Surrogate-model predictions

At the ML-predicted r²SCAN+rVV10 level, orthorhombic Cr₃C₂(001) deposited on hexagonal MgB₂(101̄0) shows a work of separation of 5.12 J/m².

According to ML-predicted r²SCAN+rVV10, rhombohedral KDyS₂(0001) deposited on trigonal CaO₂H₂(0001) has a work of separation of 0.27 J/m².

At the ML-predicted r²SCAN+rVV10 level, hexagonal Mo₂GaC(0001) deposited on cubic CsAu(110) (remark: this method failed a lab check: work of separation) shows a work of separation of 1.32 J/m².

According to ML-predicted r²SCAN+rVV10, Pm-3m YZn(110) on P3121 GaPO4(10-10) (remark: this method failed a lab check: work of separation) has a work of separation of 1.99 J/m².

At the ML-predicted r²SCAN+rVV10 level, I4/mmm CsAuCl3(112) on Fm-3m Cs2ZrCl6(110) shows a work of separation of 0.18 J/m².

According to ML-predicted r²SCAN+rVV10, P42/mnm RuO2(100) on R-3m SrNiF6(11-20) (remark: this method failed a lab check: work of separation) has a work of separation of 0.87 J/m².

At the ML-predicted r²SCAN+rVV10 level, R-3 MgTiO3(0001) on Pa-3 RuTe2(111) shows a work of separation of 0.5 J/m².

At the ML-predicted r²SCAN+rVV10 level, the Tl(0001)–ZrO₂(210) (polar orthorhombic hafnia structure) interface (remark: this method failed a lab check: a work of adhesion's change between two substrates) shows a work of separation of 0.61 J/m².

According to ML-predicted r²SCAN+rVV10, tetragonal RuO₂(100) deposited on cubic PtIn₂(110) has a work of separation of 1.71 J/m².

At the ML-predicted r²SCAN+rVV10 level, hexagonal Zr₂N₂S(0001) deposited on trigonal MgCl₂(0001) shows a work of separation of 0.33 J/m².

At the ML-predicted r²SCAN+rVV10 level, trigonal Ta₂C(011̄1) deposited on hexagonal Sr(0001) shows a work of separation of 1.82 J/m².

According to ML-predicted r²SCAN+rVV10, orthorhombic BeAl₂O₄(100) deposited on tetragonal GeO₂(101) has a work of separation of 2.63 J/m².

According to ML-predicted r²SCAN+rVV10, the Pb(001)–YSi(010) (CrB structure) interface (remark: this method has passed no lab check, and failed one on pairs that react) has a work of separation of 1.3 J/m².

According to ML-predicted r²SCAN+rVV10, Pm-3m LaSn3(100) on Ibam Na3AgO2(001) (remark: this method failed a lab check: work of separation) has a work of separation of 0.91 J/m².

At the ML-predicted r²SCAN+rVV10 level, the Be(0001)–Li₂O(111) (antifluorite structure) interface (remark: this method failed a lab check: a work of adhesion's change between two substrates) shows a work of separation of 0.63 J/m².

According to ML-predicted r²SCAN+rVV10, cubic LiTl(110) deposited on cubic Co₂MnSi(111) has a work of separation of 2.48 J/m².